{"compound": "LiBa2TcO6", "space_group": "P2", "method": "ML-DFT (r2SCAN)", "effective mass (holes) [m₀]": 5.1}
{"compound": "non-crystalline Ga–Ge–Se (17 at.% Ga, 4 at.% Ge and 79 at.% Se)", "method": "ML-r2SCAN+D3", "remark": "a learned potential made the glass", "estimated bandgap without tail states [eV]": 1.36}
{"compound": "HfB₁₂", "space_group": "#225", "method": "ML-DFT (r2SCAN)", "remark": "without LO-TO splitting", "highest phonon wavenumber at q = 0 (without LO–TO splitting) [cm-1]": 1072}
{"compound": "HgAlPS", "space_group": "#160", "method": "ML-hybrid DFT (HSE06)", "optical permittivity ε_opt": 7.42}